A fitted model's guesses for real and hypothetical materials (not calculations):

| compound | space group | system | theory | remark | result |
|---|---|---|---|---|---|
| amorphous Ba64Hf36 oxide | - | - | ML-r2SCAN | a learned potential made the glass | static dielectric constant ε0 16 |
| Zr9S2(001)/Sb2Te3(0001) | - | - | ML-r2SCAN+rVV10 with HSE06 band edges | this method failed a lab check | Schottky barrier Φn 0.0 eV |
| OsCd2Na3O6 | C2/m | - | ML-r2SCAN | - | formation enthalpy -1.5 eV per atom |
| SrNiO3 (strontium nickelate) | P63/mmc | strontium hopping between interstitial positions, ion charge: 2, path: the easiest | ML-r2SCAN+U on a learned potential's paths | - | migration energy ΔEm 1.2 eV |
| amorphous Hf88Fe12 oxide | - | - | ML-r2SCAN+rVV10 | a learned potential made the glass | formation energy per atom -3.6 eV per atom |
| Rh2Si/AlN(10-10) | - | - | ML-r2SCAN with HSE06 band edges | this method failed a lab check | Schottky barrier Φn 2.8 eV |
| Al3MoY2 | R-3m | - | ML-r2SCAN | - | formation enthalpy -0.4 eV per atom |
| interface of InP with GaAs1−xSbx (x = 0.5) on In0.5Ga0.5As(001) | - | - | ML-HSE06+SOC | this method failed a lab check | valence band offset ΔEv (positive if lower in GaAs0.5Sb0.5) -0.8 eV |
| Pt3In on diamond(111) | - | - | ML-r2SCAN with HSE06 band edges | this method failed a lab check | Schottky barrier Φn 4.3 eV |
| interface of InxGa1−xAs (x = 0.875) with Al0.5Ga0.5As0.75Sb0.25 on InP(001) | - | - | ML-HSE06+SOC | this method failed a lab check | valence band offset ΔEv (positive if lower in Al0.5Ga0.5As0.75Sb0.25) 0.0 eV |
| monolayer MoSi2N4 on ZrSiS | - | - | ML-r2SCAN+rVV10 | - | unrelaxed interfacial cleavage energy 0.3 J m⁻² |
| RuIn3(101) on a CuGaS2(101) substrate | - | - | ML-r2SCAN+rVV10 with HSE06 band edges | - | valence band offset ΔEv (positive if lower in CuGaS2) 0.8 eV |